Surrogate-model predictions

film of HfB$_{2}$(10$\bar{1}$1) (P6/mmm) on ZnS(110) (F$\bar{4}$3m) by ML-r2SCAN+rVV10 (remark: this method failed a lab check: work of separation) -> separation work 1.4 J m⁻²
Ga-terminated 211 MAX-structured Ti$_{2}$GaC(0001)–Pb(111) interface by ML-r2SCAN+rVV10 (remark: this method has passed no lab check, and failed one on pairs that react) -> ideal work of separation (W$_{sep}$) 1.3 J m⁻²
Pnma LaGaO3(110) on Fm-3m Rb2Se(111) by ML-r2SCAN+rVV10 -> separation work 0.8 J m⁻²
film of V$_{5}$Si$_{3}$(100) (I4/mcm) on SrNb$_{4}$O$_{6}$(001) (P4/mmm) by ML-r2SCAN+rVV10 -> separation work 2.2 J m⁻²
film of ThN(100) (Fm$\bar{3}$m) on Nb$_{3}$Au(100) (Pm$\bar{3}$n) by ML-r2SCAN+rVV10 -> separation work 3.1 J m⁻²
film of TaMoN(001) (P4/nmm) on RuGe(100) (P2$_{1}$3) by ML-r2SCAN+rVV10 (remark: this method failed a lab check: work of separation) -> separation work 2.1 J m⁻²
orthorhombic perovskite-structured CaZrO$_{3}$(001)–Sn(100) interface by ML-r2SCAN+rVV10 (remark: this method failed a lab check: a work of adhesion's change between two substrates) -> ideal work of separation (W$_{sep}$) 0.7 J m⁻²
film of PtIn$_{2}$(110) (Fm$\bar{3}$m) on Cu$_{3}$NbSe$_{4}$(110) (P$\bar{4}$3m) by ML-r2SCAN+rVV10 (remark: this method failed a lab check: work of separation) -> separation work 1 J m⁻²
rutile-structured IrO$_{2}$(110)–Ta(110) interface by ML-r2SCAN+rVV10 (remark: this method has passed no lab check, and failed one on pairs that react) -> ideal work of separation (W$_{sep}$) 5 J m⁻²
film of PtSn$_{2}$(110) (Fm$\bar{3}$m) on Pt$_{3}$Ge(112) (I4/mcm) by ML-r2SCAN+rVV10 -> separation work 2.4 J m⁻²
Fm-3m SrS(100) on P-3m1 Hf2N2S(0001) by ML-r2SCAN+rVV10 -> separation work 0.7 J m⁻²
Pm-3m MgPd(100) on C2/m CuAl(001) by ML-r2SCAN+rVV10 -> separation work 3.3 J m⁻²